{"compound": "Zr3O3N2", "space_group": "Cmcm", "system": "O on N's site", "method": "ML-DFT-HSE06", "remark": "further charges may be stable", "transition level above valence band (+1/0) [eV]": 3.8}
{"compound": "tetragonal hafnium titanate (HfTiO4)", "space_group": "No. 141", "system": "oxygen vacancy (V_O)", "method": "ML-DD-RSH-CAM", "remark": "further charges may be stable", "transition level above valence band (+1/0) [eV]": 4.9}